Estimated by a model fitted to DFT

ML-r²SCAN+rVV10 run on orthorhombic titanium monosilicide (210) on top of cubic V3Sb(100) finished: work of separation per unit area = 3.7 J/m^2
ML-r²SCAN+rVV10 run on Pa-3 CuS2(110) on R3m NiS(02-21) finished: work of separation per unit area = 1 J/m^2
ML-r²SCAN+rVV10 run on I-42d SiO2(100) on F-43m CuCl(100) finished: work of separation per unit area = 1.6 J/m^2
ML-r²SCAN+rVV10 run on Fm-3m Ir(111) on Fm-3m Ca(111) finished: work of separation per unit area = 3.4 J/m^2
ML-r²SCAN+rVV10 run on cubic platinum(100) on top of tetragonal calcium chromate (101) (remark: this method failed a lab check: work of separation) finished: work of separation per unit area = 0.8 J/m^2
ML-r²SCAN+rVV10 run on Pm-3m MgPd(100) on Fm-3m ZrN(100) finished: work of separation per unit area = 3.1 J/m^2
ML-r²SCAN+rVV10 run on hexagonal yttrium disilicide (10-10) on top of orthorhombic ZrPtGe(100) finished: work of separation per unit area = 3.5 J/m^2
ML-r²SCAN+rVV10 run on SnO2-terminated cubic perovskite-structured barium stannate (001) covered by copper(111) (remark: this method failed a lab check: a work of adhesion's change between two substrates) finished: interface separation energy = 1.5 J/m^2
ML-r²SCAN+rVV10 run on rhombohedral Pt3Te4(0001) on top of tetragonal Ba2ZrS4(110) (remark: this method failed a lab check: work of separation) finished: work of separation per unit area = 0.3 J/m^2
ML-r²SCAN+rVV10 run on gallium oxide (0001) (corundum type) covered by magnesium(0001) (remark: this method failed a lab check: a work of adhesion's change between two substrates) finished: interface separation energy = 1.9 J/m^2
ML-r²SCAN+rVV10 run on cubic lead(110) on top of orthorhombic rhodium(III) sulfide (010) (remark: this method failed a lab check: work of separation) finished: work of separation per unit area = 1.5 J/m^2
ML-r²SCAN+rVV10 run on monoclinic yttrium disilicate (110) on top of rhombohedral Al6Ge5(11-20) finished: work of separation per unit area = 1.3 J/m^2